In$_{0.5}$Al$_{0.0625}$Ga$_{0.4375}$As/zinc selenide heterojunction grown on GaSb(110) by ML-HSE06 with spin–orbit coupling (remark: this method failed a lab check) → conduction band offset E$_{c}$(ZnSe) − E$_{c}$(In$_{0.5}$Al$_{0.0625}$Ga$_{0.4375}$As) 0.42 eV
crystalline platinum carbide gate electrode on alumina, interfacial oxygen 7 nm⁻² by ML-r²SCAN (remark: a learned potential made the glass; this method failed a lab check) → effective workfunction Φ$_{eff}$ 5.56 eV
C$_{8}$H$_{4}$O$_{6}$U(11$\bar{1}$) (space group C2/c, monoclinic) by ML-r²SCAN → VBM depth below vacuum 7.08 eV
Cu2ZrBr6 (space group C2/m) by ML-r2SCAN+rVV10 → estimated band gap 1.36 eV
K$_{4}$Cr$_{3}$S$_{14}$ (space group C2/c, monoclinic) by ML-r²SCAN → ε$_{∞}$ (r2SCAN) 5.13
Cs$_{3}$YAc$_{2}$O$_{6}$ (space group C2/c, monoclinic) by ML-r²SCAN → average electron effective mass 0.53 m_e
La3Nb3VGaO16 (space group Cm), interstitial Nb by ML-r2SCAN with HSE06 band edges (remark: further charges may be stable) → (1-/0) thermodynamic transition level above the valence band edge 4.06 eV
beryllium silicon nitride (space group Pna2$_{1}$, orthorhombic), point defect N$_{i}$ by ML-HSE (remark: further charges may be stable) → (1-/0) thermodynamic transition level above the valence band edge 3.36 eV
NaLi$_{2}$AgH$_{4}$I$_{4}$ (space group P2$_{1}$/m, monoclinic) by ML-r2SCAN+rVV10 → average electron effective mass 0.53 m_e
zirconium monosilicide/aluminum nitride (10$\bar{1}$0) contact by ML-r2SCAN with HSE06 band edges (remark: this method failed a lab check) → n-type SBH 2.47 eV
LuVO$_{3}$ perovskite by ML-r2SCAN+U → average electron effective mass 4.0 m_e
Nb4P3 (space group I-43d) by ML-r²SCAN → estimated band gap 0.00 eV
silver (111)/gallium telluride monolayer contact by ML-r2SCAN+rVV10 → work of separation without relaxation 0.62 J m-2
β-Al0.5Ga1.5O3/β-Al1.25In0.25Ga0.5O3 on β-Al0.75In0.5Ga0.75O3(010) by an ML model of a dielectric-dependent hybrid with spin–orbit coupling (remark: this method failed a lab check) → valence band offset E$_{v}$(β-Al$_{0.5}$Ga$_{1.5}$O$_{3}$) − E$_{v}$(β-Al$_{1.25}$In$_{0.25}$Ga$_{0.5}$O$_{3}$) 0.24 eV
Ti5Si3 on AlGaN2(0001) by ML-r2SCAN with HSE06 band edges (remark: this method failed a lab check) → n-type SBH 0.66 eV
HfCo(010) (space group Cmcm, orthorhombic) by ML-GGA-PBEsol → workfunction 3.85 eV
UGa$_{2}$Ni$_{5}$P$_{6}$N$_{17}$ (space group C2/m, monoclinic) by ML-HSE → estimated band gap 1.94 eV
HfPa$_{2}$V$_{6}$Mo$_{3}$O$_{18}$ (space group R3, rhombohedral) by ML-r2SCAN+U and HSE06 → ε$_{s}$ 16.7
amorphous B/Zr-doped SiO$_{2}$ (12 cation % B and 6 cation % Zr) by ML-r2SCAN+rVV10 (remark: a learned potential made the glass) → Young's modulus of elasticity 59 GPa
LaAg(321) (space group Pm$\bar{3}$m, cubic) by ML-r²SCAN → workfunction 2.78 eV
Zn$_{3}$CoO$_{4}$(010) (space group Pmc2$_{1}$, orthorhombic) by ML-r2SCAN+U+rVV10 → VBM depth below vacuum 5.62 eV
cubic FeCo (110)/anti-Ruddlesden–Popper Ca$_{4}$Bi$_{2}$O (001) by ML-r2SCAN+rVV10 (remark: this method failed a lab check) → work of separation 1.51 J m-2
CaSn$_{0.75}$Hf$_{0.25}$O$_{3}$/Sr$_{0.5}$Ba$_{0.5}$ZrO$_{3}$ heterojunction grown on SrTiO$_{3}$(001) by an ML model of a dielectric-dependent hybrid with spin–orbit coupling (remark: this method failed a lab check) → valence band offset E$_{v}$(CaHf$_{0.25}$Sn$_{0.75}$O$_{3}$) − E$_{v}$(Ba$_{0.5}$Sr$_{0.5}$ZrO$_{3}$) -0.30 eV
K0.5Ag0.5NbO3/PbHfO3 on SrZrO3(001) by an ML model of a dielectric-dependent hybrid with spin–orbit coupling (remark: this method failed a lab check) → conduction band offset E$_{c}$(PbHfO$_{3}$) − E$_{c}$(K$_{0.5}$Ag$_{0.5}$NbO$_{3}$) 1.09 eV
CsTa(PO4)2 (space group P-3m1) by ML-r²SCAN → hole effective mass 5.2 m_e
Mg$_{3}$NF$_{3}$(110) (space group Pm$\bar{3}$m, cubic), from the bulk band edges by ML-r²SCAN → VBM depth below vacuum 3.84 eV
DyLuAcO3N (space group Pnma) by ML-r²SCAN → formation energy -3.19 eV/atom
tungsten disulfide monolayer with a Hf$_{0.9}$Zr$_{0.1}$O$_{1.71}$N$_{0.19}$ overlayer by ML-r2SCAN with hybrid band edges (remark: a learned potential made the glass; this method failed a lab check) → conduction band offset E$_{c}$(Hf$_{0.9}$Zr$_{0.1}$O$_{1.71}$N$_{0.19}$) − E$_{c}$(WS$_{2}$) 1.75 eV
SrCaYBiO$_{6}$ (space group P$\bar{1}$, triclinic) by ML-r2SCAN+rVV10 (remark: without LO-TO splitting) → highest optical phonon frequency at Γ 668 cm^-1
Y6MoWN10 (space group C2/m) by ML-HSE → estimated band gap 1.99 eV
Y$_{3}$Ni$_{4}$Ir$_{4}$C$_{3}$ (space group I4/mmm, tetragonal), Ir_Ni–Ni_Ir double antisite, charge: 0 by ML-r²SCAN → defect formation energy E$_{form}$ of a closely spaced antisite pair 0.57 eV
amorphous zirconium-molybdenum-tungsten alloy (71 at.% Zr, 19 at.% Mo and 10 at.% W) by ML-r²SCAN (remark: a learned potential made the glass) → formation energy per atom 0.17 eV/atom